Surrogate-model predictions for known or invented materials (not calculations)

interface between RuAl(110) and delafossite-type CuAlO₂(011̄2) by ML-r2SCAN+rVV10 (remark: this method failed a lab check) → interfacial cleavage energy 1.56 J m⁻²
Pd3Po4 in Fd-3m, (331) surface by ML-RPBE → ΔE_H (RPBE) 0.30 eV